These calculated values have been blurred a little, so none is exact

Calculations on a pair made of a B-for-Si substitution and a Ga-for-Si substitution (B(Si)–Ga(Si)) in alpha-quartz O2Si [P3221] with approximate HSE06 yield an association energy (B(Si)^0 + Ga(Si)^-1 -> (B(Si)–Ga(Si))^-1, positive = bound) of 0.93 eV. Calculations on a pair made of a C-for-O substitution and a C-for-O substitution (C(O)–C(O)) in monoclinic HfO2 with approximate HSE06 (remark: a level of C_O–C_O may be missing) yield an association energy (neutral pair from neutral constituents, positive = bound) of 5.19 eV. Calculations on a pair made of a Sc-for-Si substitution and a Si antisite on the C site (Sc(Si)–Si(C)) in 4H-CSi with approximate HSE06 yield an association energy (Sc(Si)^0 + Si(C)^+1 -> (Sc(Si)–Si(C))^+1, positive = bound) of 1.04 eV.